Properties predicted by machine learning for known or invented materials (not first-principles results):

We ran ML-DFT (r2SCAN) on B1 O9 Sc3 Te1 (P63) and found that its mh* is 6.8 m₀.

We ran ML-r2SCAN+rVV10 on C36H26N8 (P-1) and found that its mh* is 6.4 m₀.

We ran ML-DFT (r2SCAN) on As2 Hf1 S2 (R-3m) and found that its mh* is 0.46 m₀.

We ran ML-r2SCAN+rVV10 on H18 Mg1 N12 O6 S10 (P-1) and found that its mh* is 9.1 m₀.

We ran ML-DFT (r2SCAN) on Be1 N4 P2 (P21/m) and found that its mh* is 1.20 m₀.

We ran ML-r2SCAN+rVV10 on TlPbPS4 (Pnma) and found that its mh* is 1.28 m₀.

We ran ML-r2SCAN+rVV10 on C16H14ClN5 (Ibam) and found that its mh* is 7.5 m₀.

When Lu11Y5O24 (lutetium yttrium oxide) (C2) is calculated with ML-DFT (r2SCAN), the mh* is 5.1 m₀.

We ran ML-DFT (r2SCAN) on PtCo3Sc8S16 (R3m) and found that its mh* is 2.83 m₀.

We ran ML-r2SCAN+U on Cd3Mn2O7 (cadmium manganese oxide) (I4/mmm) and found that its mh* is 1.96 m₀.

When K2TiI6 (R-3) is calculated with ML-r2SCAN+rVV10, the mh* is 1.09 m₀.

When Pr2PdTiO7 (praseodymium palladium titanium oxide) (Imma) is calculated with ML-DFT (r2SCAN), the mh* is 1.63 m₀.

When Cs1 Hf1 K2 S8 Y3 (P21/c) is calculated with ML-r2SCAN+rVV10, the mh* is 1.12 m₀.

When F5 I1 Zn1 (P21/c) is calculated with ML-r2SCAN+U, the mh* is 5.6 m₀.

We ran ML-r2SCAN+rVV10 on Pa3In5CuI26 (C2/m) and found that its mh* is 21.9 m₀.

We ran ML-r2SCAN+rVV10 on Na2Cu2ThS4 (sodium copper thorium sulfide) (C2/m) and found that its mh* is 1.25 m₀.

When Cl1 Ho1 O12 Se1 W3 (P-1) is calculated with ML-DFT (r2SCAN), the mh* is 8.0 m₀.

When B3 H12 N2 Rb1 (P21/c) is calculated with ML-DFT (r2SCAN), the mh* is 7.7 m₀.

We ran ML-r2SCAN+U on NaFe2S3 (P21/m) and found that its mh* is 2.98 m₀.

We ran ML-DFT (r2SCAN) on SrTi(VO4)2 (C2/c) and found that its mh* is 3.8 m₀.

We ran ML-HSE06 with spin-orbit coupling where it matters, averaged at 300 K, over all directions on Na2Cd12S15 (sodium cadmium sulfide) (P1) and found that its avg. mh* at the HSE06 level is 1.89 m₀.

When NaInI4 (sodium indium iodide) (P21/c) is calculated with ML-r2SCAN+rVV10, the mh* is 2.47 m₀.

We ran ML-DFT (r2SCAN) on Ac4 Na4 O4 Sb1 Te3 (Pm) and found that its mh* is 1.42 m₀.

We ran ML-DFT (r2SCAN) on Sr4PtReO8 (strontium platinum rhenium oxide) (Cmmm) and found that its mh* is 2.06 m₀.